Properties predicted by machine learning for materials that may not exist (not calculations).

ML-r2SCAN+D4 gives monoclinic IrRhSb$_2$S$_2$ (P2$_1$) an estimated band-gap energy of 1.15 eV.